At the ML-r²SCAN+rVV10 level, InIr4Te8 (F-43m, No. 216) shows a bulk modulus B of 64 GPa.

According to ML-r²SCAN+rVV10, BaAl2Se2Te2 (Cccm, No. 66) (remark: without LO-TO splitting) has a highest Γ-point phonon frequency of 404 cm-1.

At the ML-r2SCAN level, Rh3Ir2Cu (P4/mmm) shows a plasma frequency ω_p of 6.58 eV.

At the ML-r²SCAN and r²SCAN+rVV10 level, Li2BiSbSe4 (P2_1/m, No. 11) shows a static k value of 79.

According to ML-HSE06, CaPdP (Pmc2_1, No. 26) has a predicted E_g of 0.00 eV.

According to ML-r2SCAN, SrLa9YZn6Pd4 (P3m1, No. 156) has a formation enthalpy of -0.46 eV/atom.

According to ML-r²SCAN+rVV10, the I4_1/a SrAu2O4(110)/Pnma PbCl2(001) interface (remark: this method failed a lab check) has a work of separation of 1.10 J/m^2.

According to ML-r²SCAN+rVV10, the P-3m1 CaMg2Bi2(10-11)/P2_1/m MoTe2(001) interface (remark: this method failed a lab check) has a work of separation of 0.42 J/m^2.